Rough figures, taken from calculations and perturbed at random

According to approximate HSE06, lanthanum on the hafnium site next to magnesium at a hafnium site in polar orthorhombic HfO2 (remark: the host may rearrange around Mg_Hf(0)) has a charge-neutral pair binding energy of 1.3 eV.